Surrogate-model predictions

4H-SiC (space group P63mc, no. 186), magnesium on the silicon site complexed with the copper interstitial by ML-estimated HSE06 hybrid DFT (remark: shallow levels aren't counted) -> transition level above valence band (+1/0) 0.29 eV
bixbyite In2O3 (space group Ia-3, no. 206), antimony on the indium site complexed with tungsten on the indium site by ML-HSE06 hybrid DFT (remark: shallow levels aren't counted) -> transition level above valence band (+5/+4) 2.02 eV
InP, aluminum on the indium site complexed with sodium on the indium site by estimated HSE06 hybrid DFT (remark: shallow levels aren't counted) -> transition level above valence band (0/-1) 0.22 eV
cubic C (space group Fd-3m, no. 227), substitutional germanium dopant complexed with the nitrogen interstitial by ML-predicted HSE06 hybrid DFT (remark: shallow levels aren't counted) -> transition level above valence band (0/-1) 3.16 eV
antiferrodistortive SrTiO3, potassium on the strontium site complexed with nickel on the strontium site by ML-predicted HSE06 hybrid DFT (remark: shallow levels aren't counted) -> transition level above valence band (-2/-3) 3.25 eV
monoclinic ZrO2, tantalum on the zirconium site complexed with the cobalt interstitial by estimated HSE06 hybrid DFT (remark: shallow levels aren't counted) -> transition level above valence band (+4/+3) 1.08 eV
monoclinic HfO2 (space group P21/c), Mg on Hf's site next to interstitial Fe by ML-HSE06 hybrid DFT (remark: shallow levels aren't counted) -> transition level above valence band (+2/+1) 1.24 eV
bromellite (BeO), chlorine on the oxygen site complexed with iron on the beryllium site by surrogate HSE06 hybrid DFT (remark: shallow levels aren't counted) -> transition level above valence band (+2/+1) 2.45 eV